{"formula": "monoclinic lithium thallium cerium sulfide Li2Tl2CeS4", "sg": "C2/m", "xc": "ML-DFT (r2SCAN)", "electron effective mass m* [m_e]": 27}
{"formula": "triclinic C10H14Sr3NaO5Se", "sg": "P-1", "xc": "ML-r2SCAN+rVV10", "electron effective mass m* [m_e]": 5}
{"formula": "monoclinic potassium lanthanum bismuth telluride K2LaBiTe4", "sg": "P2/m", "xc": "ML-r2SCAN+rVV10", "electron effective mass m* [m_e]": 0.3}
{"formula": "BaB2O4", "sg": "Pbcn", "xc": "ML-DFT (r2SCAN)", "electron effective mass m* [m_e]": 0.5}
{"formula": "monoclinic Y2MoO7", "sg": "P21", "xc": "ML-r2SCAN+rVV10", "electron effective mass m* [m_e]": 9}
{"formula": "triclinic NbTlO2F2", "sg": "P1", "xc": "ML-r2SCAN+rVV10", "electron effective mass m* [m_e]": 1.8}
{"formula": "Sr2ZrSe4", "sg": "P21/m", "xc": "ML-r2SCAN+rVV10", "electron effective mass m* [m_e]": 0.9}
{"formula": "trigonal Zr3SIBr3Cl3", "sg": "P3m1", "xc": "ML-r2SCAN+rVV10", "electron effective mass m* [m_e]": 4}
{"formula": "C6H10Br2F2CuN8", "sg": "P21/c", "xc": "ML-r2SCAN+rVV10", "electron effective mass m* [m_e]": 19}
{"formula": "orthorhombic Sr6PtCe2S7", "sg": "P21212", "xc": "ML-DFT (r2SCAN)", "electron effective mass m* [m_e]": 1.3}
{"formula": "orthorhombic indium orthoarsenate", "sg": "C2221", "xc": "ML-r2SCAN+rVV10", "electron effective mass m* [m_e]": 0.4}
{"formula": "monoclinic palladium tin tungsten oxide PdSn7W8O32", "sg": "C2", "xc": "ML-DFT (r2SCAN)", "electron effective mass m* [m_e]": 7}